* rhombohedral Li2SrCr2O8 (R-3m, No. 166): ML-r²SCAN electron DOS mass mde 6.3 m_0
* monoclinic Cu2Ga4Te7 (C2, No. 5): ML-r2SCAN+rVV10 electron DOS mass mde 0.241 m_0
* C8H14N2O9Sr (C2/c): ML-r2SCAN+rVV10 electron DOS mass mde 9.1 m_0
* rhombohedral Sr2ZnSb2 (R3, No. 146): ML-r²SCAN electron DOS mass mde 0.89 m_0
* rhombohedral NaK2Mg3H9 (R-3m, No. 166): ML-r²SCAN electron DOS mass mde 0.61 m_0
* triclinic C19H14N4OSc (P-1, No. 2): ML-r2SCAN+rVV10 electron DOS mass mde 6.1 m_0
* monoclinic Ba12GaMg3S20 (Pm, No. 6): ML-r2SCAN+rVV10 electron DOS mass mde 4.0 m_0
* monoclinic Sn5F12 (P21/c, No. 14): ML-r2SCAN+rVV10 electron DOS mass mde 2.42 m_0
* tetragonal RbLaSe2O8 (I-4m2, No. 119): ML-r²SCAN electron DOS mass mde 0.67 m_0
* monoclinic Ni3AsPO8 (C2/c, No. 15): ML-r2SCAN+U electron DOS mass mde 4.5 m_0
* LiSb(SO4)2 (C2/m): ML-r²SCAN electron DOS mass mde 3.5 m_0
* KNaBa2(BO3)2 (C2/m): ML-r²SCAN electron DOS mass mde 0.59 m_0
* rhombohedral BaCd2(PO4)2 (R-3, No. 148): ML-r²SCAN electron DOS mass mde 0.43 m_0
* ZnSn2SiO5 (P-1): ML-r2SCAN+rVV10 electron DOS mass mde 1.17 m_0
* monoclinic Tl4Np3Si4O17 (C2/m, No. 12): ML-r2SCAN+U electron DOS mass mde 9.3 m_0
* rhombohedral ZnGa4P4S (R3m, No. 160): ML-r²SCAN electron DOS mass mde 1.02 m_0
* CsMoO(Bi2O7) (P21/c): ML-r2SCAN+U electron DOS mass mde 4.2 m_0
* tetragonal FrReO4 (I41/a, No. 88): ML-r²SCAN electron DOS mass mde 4.0 m_0
* cubic Mg4TeS3 (Pm-3m, No. 221): ML-r2SCAN+rVV10 electron DOS mass mde 0.40 m_0
* HfO(SeO4) (C2/c): ML-r²SCAN electron DOS mass mde 1.11 m_0
* FePa(P2O7)2 (P1): ML-r2SCAN+U electron DOS mass mde 30 m_0
* monoclinic Tl2In3RhF12 (C2/m, No. 12): ML-r²SCAN electron DOS mass mde 1.43 m_0
* trigonal RbRhPuO6 (P312, No. 149): ML-r²SCAN electron DOS mass mde 13.8 m_0
* Mg2ZnAs2 (P42mc): ML-r2SCAN+rVV10 electron DOS mass mde 0.28 m_0